Surrogate-model predictions

MgCO3(10−14)–Pb(001) interface; ML-estimated r2SCAN+rVV10 (remark: this method failed a lab check: a work of adhesion's change between two substrates); work of separation W_sep 0.3 J/m2
IrGe(011) (Pnma)/Cd(0001) (P6_3/mmc) stack; ML-estimated r2SCAN+rVV10; work of separation W_sep 1.6 J/m2
Nb4N5(001) (I4/m)/Nb(110) (Im-3m) stack; ML-estimated r2SCAN+rVV10; work of separation W_sep 3.7 J/m2
ErMg(111) (Pm-3m)/Os(10-11) (P6_3/mmc) stack; ML-estimated r2SCAN+rVV10; work of separation W_sep 4 J/m2